# Neural-network predictions for materials that may not exist (not simulated directly)

Calculations on triclinic AgZn2InSe3S in P1, no. 1 with ML-DFT-r2SCAN yield an electronic contribution to the dielectric constant from r2SCAN of 6.8.
Calculations on Ba3Mn7O10 in Pmmm with ML-r²SCAN+U and HSE06 yield an electronic contribution to the dielectric constant of 4.5.
Calculations on LiBe2AlTe4 in Pc with ML-r²SCAN and r²SCAN+rVV10 yield an electronic contribution to the dielectric constant of 6.4.
With ML-r²SCAN and HSE06, we obtain for triclinic Cu3Nb2O8 in P-1, no. 2 an electronic contribution to the dielectric constant of 4.6.
Calculations on C8H16BaN4O9S2 in P-1 with ML-DFT-r2SCAN yield an electronic contribution to the dielectric constant from r2SCAN of 2.7.
With ML-DFT-r2SCAN, we obtain for Cu(BF4)F2 in C2/m an electronic contribution to the dielectric constant from r2SCAN of 3.4.
Calculations on ZnAl2SiN4 in I-42m with ML-DFT-r2SCAN yield an electronic contribution to the dielectric constant from r2SCAN of 4.5.
Calculations on tetragonal BaTl2Mo2O8 in I-42d, no. 122 with ML-r²SCAN and HSE06 yield an electronic contribution to the dielectric constant of 3.6.
With ML-r²SCAN+U and HSE06, we obtain for ZnSrF6 in P-1 an electronic contribution to the dielectric constant of 3.0.
Calculations on monoclinic ThZr2GeO8 in C2, no. 5 with ML-DFT-r2SCAN yield an electronic contribution to the dielectric constant of 4.6.
With ML-DFT-r2SCAN, we obtain for trigonal BaAg2SnS4 in P3121, no. 152 an electronic contribution to the dielectric constant from r2SCAN of 6.0.
Calculations on Li2BiLuS4 in P2/m with ML-DFT-r2SCAN yield an electronic contribution to the dielectric constant of 6.9.
With ML-r²SCAN and HSE06, we obtain for orthorhombic KRbV2F12 in Pnma, no. 62 an electronic contribution to the dielectric constant of 2.2.
With ML-r²SCAN+U and HSE06, we obtain for monoclinic GaTiO3 in P21/m, no. 11 an electronic contribution to the dielectric constant of 4.1.
Calculations on orthorhombic Mg4(TiN2)N2 in Pnma, no. 62 with ML-DFT-HSE06 yield an electronic contribution to the dielectric constant of 5.1.
With ML-DFT-r2SCAN, we obtain for monoclinic GdTlO2(O2) in Cm, no. 8 an electronic contribution to the dielectric constant of 5.5.